Ag2RhCo (space group I4/mmm) was studied in ML-DFT-r2SCAN, where its bare plasma frequency ωpl equals 5.40 eV.
LaNiRhP2 (space group I-4m2) was studied in ML-DFT-r2SCAN, where its bare plasma frequency ωpl equals 3.99 eV.
Within ML-DFT-r2SCAN, Mg3AgZn8 (space group P3m1) is found to have a bare plasma frequency ωpl of 5.15 eV.
BaCaGa (space group I4mm) was studied in ML-DFT-r2SCAN, where its bare plasma frequency ωpl equals 3.30 eV.
SrCe6O12 (space group P-6m2) was studied in ML-DFT-r2SCAN, where its bare plasma frequency ωpl equals 0.31 eV.
V6Mo5Zn (space group Cmmm) was studied in ML-DFT-r2SCAN, where its bare plasma frequency ωpl equals 4.09 eV.
Within ML-DFT-r2SCAN, Ti2In3Nb (space group P21/m) is found to have a bare plasma frequency ωpl of 2.38 eV.
ReCoFeGe (space group Imm2) was studied in ML-DFT-r2SCAN, where its bare plasma frequency ωpl equals 2.99 eV.